InSe monolayer/W(111) interface; ML-r2SCAN+rVV10 with HSE06 band edges (remark: this method failed a lab check); Schottky barrier height for electrons 1.03 eV
K₂BaCr₂O₈(0001) surface (R3̄m, rhombohedral), from the bulk band edges; ML-r2SCAN; valence band maximum below the vacuum level 5.36 eV
Sr₆Se₂SO₃ (P2/c, monoclinic); ML-r2SCAN+rVV10; hole effective mass mh* 1.16 mₑ
Ra₂Nb₅O₉ (P4/mmm, tetragonal), neutral point defect V_O, O-rich; ML-r2SCAN; defect formation enthalpy ΔHf 6.19 eV
ScGaHfO₅ (P1, triclinic); ML-TASK; estimated energy band gap 5.47 eV
Ba2Sc6Ga3Ge3Pd8 (R3m); ML-r2SCAN; shear modulus 33.1 GPa
SrF₂(111)/BaO(100) interface; ML-r2SCAN+rVV10 with HSE06 band edges; valence band lineup (SrF₂ measured from BaO) -5.00 eV
a-P₀.₇Sc₀.₃O₁.₆N₀.₄/GaN; ML-r2SCAN with hybrid band edges (remark: a learned potential made the glass; this method failed a lab check); conduction-band offset ΔEc (barrier for electrons) 3.59 eV